cubic InSb (100)/cubic Si (111) heterointerface, lattice match 2 / ML-r2SCAN+rVV10 with HSE06 band edges / Ev(InSb) - Ev(Si): 0.33 eV
rhombohedral RbNdSe2 (10-14)/cubic BaF2 (110) heterointerface / ML-r2SCAN+rVV10 with HSE06 band edges (remark: 4f levels left out) / Ev(RbNdSe2) - Ev(BaF2): 4.99 eV
tetragonal LaOF (100)/cubic ZnS (100) heterointerface / ML-r2SCAN+rVV10 with HSE06 band edges / Ev(LaOF) - Ev(ZnS): -1.76 eV
cubic C (110)/orthorhombic FeSe2 (001) heterointerface / ML-r2SCAN+rVV10 with HSE06 band edges / Ev(C) - Ev(FeSe2): -0.55 eV
triclinic HfZrO4 (101) [baddeleyite (-101)]/chalcopyrite ZnSnSb2 (110) heterointerface / ML-r2SCAN+rVV10 with HSE06 band edges / Ev(HfZrO4) - Ev(ZnSnSb2): -3.55 eV
tetragonal AlGaAs2 (100) [zincblende (110)]/anti-Ruddlesden-Popper Ca4P2O (001) heterointerface / ML-r2SCAN+rVV10 with HSE06 band edges / Ev(AlGaAs2) - Ev(Ca4P2O): 0.37 eV
P-3m1 HfSe2(0001) on P61 In2Se3(10-10) / ML-r2SCAN+rVV10 with HSE06 band edges / Ev(HfSe2) - Ev(In2Se3): 0.05 eV
tetragonal MgF2 (101)/trigonal SiO2 (10-10) heterointerface / ML-r2SCAN+rVV10 with HSE06 band edges / Ev(MgF2) - Ev(SiO2): -1.14 eV